Estimates, from a fitted model

In addition, the ML-estimated band gap of HoMn2N5 is 2.34 eV.
In addition, the ML-estimated band gap of DySmV2O8 is 3.50 eV.
In addition, the ML-estimated band gap of La3InN4 is 0.97 eV.
In addition, the ML-estimated band gap of Ga0.95In0.05P is 2.03 eV.
In addition, the ML-estimated band gap of BaDyFeO4 is 1.90 eV.
In addition, the ML-estimated band gap of Ag7GeSe5I is 0.80 eV.
In addition, the ML-estimated band gap of F1.8I0.2 is 4.86 eV.
In addition, the ML-estimated band gap of Zn2SCl2O3 is 5.36 eV.
In addition, the ML-estimated band gap of KSnNO is 2.46 eV.
In addition, the ML-estimated band gap of In3SiAg3Se8 is 1.78 eV.
In addition, the ML-estimated band gap of CaP2Si is 2.13 eV.
In addition, the ML-estimated band gap of Cd2.85Sn0.15Se3O10 is 4.49 eV.